Surrogate-model predictions

ML-estimated HSE06 gives Be on Hf's site next to In on Hf's site in ferroelectric orthorhombic HfO2 a binding energy of the complex formed via Be_Hf(-2) + In_Hf(-1) → Be_Hf–In_Hf(-3) of -0.07 eV.